None of the values below was calculated or measured; each is a machine-learned estimate of what the named method would yield. Some random noise has been added.

In this work, the neutral complex binding energy for tellurium occupying one Se site in the first coordination shell of a single molybdenum adatom in 1L-WSe2 at the surrogate HSE06 level is about -0.9 eV.
Result for Zr on Si's site next to interstitial Al in zinc-blende SiGe (F-43m, an ordered alloy), surrogate HSE06 level, binding energy (positive if they attract) (between neutral defects): 3.08 eV.
Q: What is the surrogate r2SCAN interface segregation energy (lowest-energy interface site minus semiconductor bulk site) for the aluminum interstitial at the interface of Ge (001) with an overlayer of ScRu (remark: an idealized interface)? A: -2.6 eV.
For the association energy (neutral pair from neutral constituents, positive means attraction) for interstitial B next to interstitial N in diamond-cubic Ge (Fd-3m), the surrogate HSE06 value is 3.2 eV.
The relaxed separation work (lower of the values for leaving the impurity on the film or on the substrate) that surrogate r²SCAN+rVV10 assigns to the Sr (111)/TaN-ended ε-Fe2N-structured Ta2N (-12-11) interface after the addition of 3.9e14 magnesium atoms per square centimetre (remark: this method has passed no lab check, and failed one on pairs that react) is 1.53 J/m2.
For the binding energy E<sub>b</sub> (positive means attraction) for neutral defects for an interstitial vanadium atom adjacent to an interstitial C atom in zinc-blende TeZn, the surrogate HSE06 value is about 3.89 eV.
With the surrogate r²SCAN+rVV10 functional, the film-substrate work of separation (including relaxation, with the impurity remaining on the surface where it is more stable) for the Mg (0001)/rock salt-structured MgO (001) stack with a sheet density of 6.2e14 sulfur atoms per cm² between the layers (remark: this method failed a lab check: a work of adhesion's change between two substrates) works out to 0.53 J/m2.
Note that the surrogate r²SCAN+rVV10 relaxed separation energy per unit area for Mo (110)/bixbyite-structured Sc2O3 (110) with 13.2 atoms of sulfur per square nanometre between film and substrate (remark: this method failed a lab check: a work of adhesion's change between two substrates) is 0.65 J/m2.
Surrogate HSE06 | the vacancy-centred SSb3V cluster in diamond cubic Si | full dissociation energy (cost of separating the cluster into a vacancy and individual dopants, all neutral) | about 7.5 eV
The value we adopt for the surrogate r2SCAN relaxed interfacial work of separation of TaN (10-10) (tungsten carbide type) covered first with an amount of sulfur equivalent to 1/2 ML and then with Ru (0001) (remark: not checked against measurements) is 0.0 J/m2.
Based on surrogate HSE06, the binding energy (positive if they attract) (between neutral defects) for Cd on Ge's site next to interstitial Fe in zinc-blende SiGe (F-43m, an ordered alloy) is estimated at about 1.1 eV.
The surrogate r2SCAN number for the segregation energy (final minus initial energy as the dopant leaves the semiconductor interior for the best interface site) of the Pd3P/SiGe (001) interface with a single carbon atom replacing Si (remark: an idealized interface) is about -0.5 eV.
In this work, the work of separation (relaxed separated slabs minus the joined interface, per unit area, with the impurity on its preferred side) for Pt (001) bonded to paratellurite-structured TeO2 (101) with 7.0 chlorine atoms per square nanometre in between (remark: this method failed a lab check: a work of adhesion's change between two substrates) at the surrogate r²SCAN+rVV10 level is about 0.56 J/m2.
